Machine-learning estimates for materials that may not exist (not first-principles results)

Calculations on W3Zr in contact with a-ZrO2 with ML-DFT-r2SCAN (remark: a learned potential made the glass) yield a work of adhesion W_ad for rigid separation of 3.57 J m-2.

With ML-DFT-r2SCAN, we obtain for In3Mg in contact with a-ZrO2, interfacial oxygen 4.5 nm⁻² (remark: a learned potential made the glass) a work of adhesion W_ad for rigid separation of 3.20 J m-2.

With ML-DFT-r2SCAN, we obtain for crystalline AuNb in contact with a-HfO2 (remark: a learned potential made the glass) a work of adhesion W_ad for rigid separation of 2.74 J m-2.

Calculations on crystalline RuTi in contact with a-ZrO2 with ML-DFT-r2SCAN (remark: a learned potential made the glass) yield a work of adhesion W_ad for rigid separation of 3.98 J m-2.

With ML-DFT-r2SCAN, we obtain for Zr3Nb in contact with a-ZrO2 (remark: a learned potential made the glass) a work of adhesion W_ad for rigid separation of 4.14 J m-2.

Calculations on Co3Mo on amorphous HfO2 with ML-DFT-r2SCAN (remark: a learned potential made the glass) yield a work of adhesion W_ad for rigid separation of 2.27 J m-2.

With ML-DFT-r2SCAN, we obtain for AlBe in contact with a-Al2O3 (remark: a learned potential made the glass) a work of adhesion W_ad for rigid separation of 1.98 J m-2.

With ML-DFT-r2SCAN, we obtain for Au3Al in contact with a-Al2O3, interfacial oxygen 4.5 nm⁻² (remark: a learned potential made the glass) a work of adhesion W_ad for rigid separation of 3.53 J m-2.

Calculations on Ti3Pt on amorphous SiO2 with ML-DFT-r2SCAN (remark: a learned potential made the glass) yield a work of adhesion W_ad for rigid separation of 2.79 J m-2.

With ML-DFT-r2SCAN, we obtain for crystalline HfMoC2 on amorphous HfO2 (remark: a learned potential made the glass) a work of adhesion W_ad for rigid separation of 1.99 J m-2.

With ML-DFT-r2SCAN, we obtain for Cu3Pt in contact with a-Al2O3 (remark: a learned potential made the glass) a work of adhesion W_ad for rigid separation of 1.28 J m-2.

With ML-DFT-r2SCAN, we obtain for largely disordered Zr3Ni on amorphous Al2O3 (remark: a learned potential made the glass) a work of adhesion W_ad for rigid separation of 3.95 J m-2.

With ML-DFT-r2SCAN, we obtain for crystalline W3Cr in contact with a-Al2O3, interfacial oxygen 4.5 nm⁻² (remark: a learned potential made the glass) a work of adhesion W_ad for rigid separation of 1.91 J m-2.

With ML-DFT-r2SCAN, we obtain for crystalline TaPd on amorphous SiO2 (remark: a learned potential made the glass) a work of adhesion W_ad for rigid separation of 1.65 J m-2.

With ML-DFT-r2SCAN, we obtain for crystalline CuMo in contact with a-ZrO2, interfacial oxygen 2 nm⁻² (remark: a learned potential made the glass) a work of adhesion W_ad for rigid separation of 2.67 J m-2.

Calculations on crystalline IrW in contact with a-ZrO2, interfacial oxygen 7 nm⁻² with ML-DFT-r2SCAN (remark: a learned potential made the glass) yield a work of adhesion W_ad for rigid separation of 2.60 J m-2.

With ML-DFT-r2SCAN, we obtain for Zr3In on amorphous Al2O3 (remark: a learned potential made the glass) a work of adhesion W_ad for rigid separation of 2.08 J m-2.

With ML-DFT-r2SCAN, we obtain for TlV in contact with a-Al2O3 (remark: a learned potential made the glass) a work of adhesion W_ad for rigid separation of 0.40 J m-2.

Calculations on Cd3Zn in contact with a-ZrO2 with ML-DFT-r2SCAN (remark: a learned potential made the glass) yield a work of adhesion W_ad for rigid separation of 0.56 J m-2.

Calculations on crystalline Ti3HfN4 in contact with a-ZrO2, interfacial oxygen 2 nm⁻² with ML-DFT-r2SCAN (remark: a learned potential made the glass) yield a work of adhesion W_ad for rigid separation of 3.71 J m-2.

With ML-DFT-r2SCAN, we obtain for largely disordered Sr3Al in contact with a-Al2O3, interfacial oxygen 7 nm⁻² (remark: a learned potential made the glass) a work of adhesion W_ad for rigid separation of 2.49 J m-2.

Calculations on Pb3Nb in contact with a-HfO2 with ML-DFT-r2SCAN (remark: a learned potential made the glass) yield a work of adhesion W_ad for rigid separation of 0.30 J m-2.

Calculations on crystalline MoAuPt2 in contact with a-HfO2 with ML-DFT-r2SCAN (remark: a learned potential made the glass) yield a work of adhesion W_ad for rigid separation of 1.96 J m-2.

Calculations on crystalline Be3TaN4 in contact with a-ZrO2 with ML-DFT-r2SCAN (remark: a learned potential made the glass) yield a work of adhesion W_ad for rigid separation of 3.15 J m-2.

With ML-DFT-r2SCAN, we obtain for largely disordered MgHf in contact with a-HfO2 (remark: a learned potential made the glass) a work of adhesion W_ad for rigid separation of 3.29 J m-2.

Calculations on Sc3Au in contact with a-SiO2 with ML-DFT-r2SCAN (remark: a learned potential made the glass) yield a work of adhesion W_ad for rigid separation of 3.26 J m-2.

With ML-DFT-r2SCAN, we obtain for crystalline NbRu in contact with a-Al2O3, interfacial oxygen 7 nm⁻² (remark: a learned potential made the glass) a work of adhesion W_ad for rigid separation of 2.20 J m-2.

Calculations on Fe3Y in contact with a-HfO2 with ML-DFT-r2SCAN (remark: a learned potential made the glass) yield a work of adhesion W_ad for rigid separation of 3.12 J m-2.

With ML-DFT-r2SCAN, we obtain for crystalline Zr3AlN4 on amorphous Al2O3 (remark: a learned potential made the glass) a work of adhesion W_ad for rigid separation of 1.90 J m-2.

With ML-DFT-r2SCAN, we obtain for crystalline Ta3HfN4 in contact with a-Al2O3 (remark: a learned potential made the glass) a work of adhesion W_ad for rigid separation of 1.04 J m-2.

Calculations on RhSb on amorphous SiO2 with ML-DFT-r2SCAN (remark: a learned potential made the glass) yield a work of adhesion W_ad for rigid separation of 0.04 J m-2.

With ML-DFT-r2SCAN, we obtain for crystalline MoCoC2 on amorphous HfSiO4 with 7 O/nm² between them (remark: a learned potential made the glass) a work of adhesion W_ad for rigid separation of 1.39 J m-2.